Output of a DFT surrogate for possibly hypothetical materials (not simulated directly).

When Ga7As3O18 (P2/m) is calculated with ML-DFT-HSE06, the estimated electronic band gap is 3.28 eV.
We ran ML-DFT-HSE06 on Mg₃GeTe (R-3m) and found that its estimated electronic band gap is 1.12 eV.
When WU₄La₆O₂₀ (C2/c) is calculated with ML-DFT-HSE06, the estimated electronic band gap is 1.69 eV.
When NiTe₄Pd₂Se₃ (Pm) is calculated with ML-DFT-HSE06, the estimated electronic band gap is 0.00 eV.
We ran ML-DFT-HSE06 on MnIn2GaO6 (P1) and found that its estimated electronic band gap is 2.69 eV.
When Ni3AuN (P63/mmc) is calculated with ML-DFT-HSE06, the estimated electronic band gap is 0.00 eV.
When Pt₂Sr₃BaO₈ (C2/c) is calculated with ML-DFT-HSE06, the estimated electronic band gap is 2.74 eV.
We ran an ML model of an optimally tuned hybrid with spin-orbit coupling on H₁₈C₂₃N₆ (I-4) and found that its estimated electronic band gap is 5.12 eV.